Surrogate-model predictions

zinc-blende ZnSe, Li on Zn's site next to Ti on Zn's site by ML-HSE06 (remark: shallow levels aren't counted) => location of ε(+1/0) above the valence band edge 1.35 eV
quartz (SiO2) [P3221], C on O's site next to interstitial O by ML-predicted HSE06 (remark: shallow levels aren't counted) => 0/-1 level relative to the VBM 5.16 eV
4H-SiC, B at a site normally held by Si in the first coordination shell of a single Ni interstitial by estimated HSE06 (remark: shallow levels aren't counted) => energy of the +1/0 transition above the valence band top 0.69 eV
HfSiO4 [I41/amd], Y replacing a Hf atom beside substitutional Sc on the Hf sublattice by ML-HSE06 (remark: shallow levels aren't counted) => -1/-2 level relative to the VBM 0.87 eV
monoclinic ZrO2 [P21/c], one H atom in an interstitial position as a nearest neighbour of an interstitial Li atom by ML-estimated HSE06 (remark: shallow levels aren't counted) => +2/0 charge-state transition energy above the VBM 3.71 eV
bixbyite Sc2O3, Li on Sc's site next to interstitial Li by ML-estimated HSE06 (remark: shallow levels aren't counted) => transition level above valence band (+2/+1) 0.35 eV
bulk 2H-MoS2, Ca_Mo-V_Mo complex by estimated HSE06 (remark: shallow levels aren't counted) => position of the -2/-3 level above the VBM 1.36 eV
monoclinic HfO2, Nb on the Hf site paired with a F atom at an interstitial site by estimated HSE06 (remark: shallow levels aren't counted) => ε(0/-1) − E_V 3.97 eV
monoclinic Ga2O3, nearest-neighbor pair of a Nb_Ga substitution and Li on the Ga site by surrogate HSE06 (remark: shallow levels aren't counted) => thermodynamic charge transition level (+2/+1) from the valence band 0.6 eV
cassiterite (SnO2), B on the Sn site paired with Ta replacing a Sn atom by ML-HSE06 (remark: shallow levels aren't counted) => energy of the +2/+1 transition above the valence band top 0.2 eV
HfZrO4 [Pc], La replacing a Hf atom beside In at a Hf site, an ordered alloy by ML-estimated HSE06 (remark: shallow levels aren't counted) => energy of the +2/+1 transition above the valence band top 0.4 eV
zinc-blende InP [F-43m], substitutional N on the P site as a nearest neighbour of substitutional Ge on the In site by estimated HSE06 (remark: shallow levels aren't counted) => (0/-1) level measured from the valence band maximum 1.35 eV